Estimates, from a fitted model

For each compound: ML-estimated refractive index; ML-estimated α_L [10⁻⁶/K]; ML-estimated shear modulus μ [GPa]; ML-estimated band gap [eV]
SbAgSe2O7 is 1.95, 15.2, 28.9, 3.39
Sr0.988Bi0.012O is 1.88, 13.7, 58, 5.09
ZnSr$_{2}$CN$_{3}$ is 2.14, 13.0, 31.0, 2.53
(CH$_{4}$)$_{2}$PdCl$_{4}$ is 1.67, 29.7, 5.01, 3.10
LaSbSiZn$_{2}$ is 4.17, 13.7, 36.5, 0.19
Rb2Mn2Se3O12 is 1.69, 22.9, 19.2, 2.92
PtCd$_{2}$Tb$_{2}$Na$_{3}$F$_{18}$ is 1.48, 22.4, 21.4, 3.94
La$_{0.2}$Zr$_{2}$Dy$_{1.8}$O$_{7}$ is 2.05, 8.7, 90, 4.86
Ni$_{3}$Li$_{2}$P$_{3}$H$_{12}$I$_{11}$ is 2.29, 27.4, 8.2, 1.74
K$_{2}$ZnS$_{0.5}$W$_{1.5}$O$_{14}$H$_{12}$ is 1.59, 27.5, 10.6, 4.59
Hg$_{2}$C$_{2}$I$_{4}$O$_{3}$ is 2.17, 28.9, 6.1, 2.60
FeC$_{2}$N$_{2}$ is 1.81, 7.2, 20.2, 3.99
Bi$_{4}$K$_{2}$O$_{7}$ is 2.18, 19.6, 17.7, 2.71
NH4CdF3 is 1.49, 24.1, 13.2, 6.07
HoBrO is 2.01, 16.8, 28.4, 5.61
Na6CdGa3Cu4F25 is 1.41, 16.6, 24.8, 4.00
Ca$_{2}$ZnP$_{2}$H$_{4}$O$_{10}$ is 1.65, 13.8, 37.4, 6.54
Mn$_{3}$In$_{2}$Ge$_{3}$O$_{12}$ is 1.94, 6.7, 64, 2.89
GdSn2I7 is 2.58, 24.5, 7.9, 2.35
La$_{2}$SiO$_{4}$ is 1.99, 9.7, 49.9, 4.76
Ba$_{3}$Br$_{6}$ClH$_{13}$S$_{6}$ is 1.84, 28.5, 8.2, 4.73
Cs$_{2}$CuCl$_{4}$H$_{4}$O$_{2}$ is 1.64, 24.5, 7.5, 2.92
Mo$_{2}$GdNaO$_{8}$ is 1.97, 13.1, 30.0, 3.94
FeLiNa$_{2}$C$_{6}$O$_{15}$ is 1.63, 18.0, 22.4, 3.03
LiScV$_{0.75}$P$_{0.25}$HO$_{5}$ is 1.83, 10.2, 39.9, 3.64
Al$_{2}$SiH$_{0.09}$O$_{4.92}$F$_{1.08}$ is 1.63, 7.2, 111, 8.72
Cr$_{2}$ErLi$_{4}$HO$_{10}$ is 1.90, 15.9, 29.6, 2.66
BaRbBr$_{3}$ is 1.66, 35.8, 7.9, 6.26
Ba6Ca7F26 [Immm] is 1.46, 20.0, 31.5, 10.64
PdCdCl$_{6}$ is 2.16, 23.7, 10.5, 2.01
AlSBr is 1.97, 23.3, 9.0, 4.55
LiMgBr3 is 1.80, 35.7, 13.0, 6.55